Q: What does ML-r²SCAN+rVV10 give for Ce (111) bonded to S-ended 211 MAX-structured Ti2SC (0001) (remark: this method failed a lab check)?
A: The interface separation energy is 3.03 J/m².

Task: estimate the ML-r²SCAN+rVV10 result for Sn(100) on MgTiO3(10−14) (ilmenite structure) (remark: this method failed a lab check).
Answer: interface separation energy 0.50 J/m²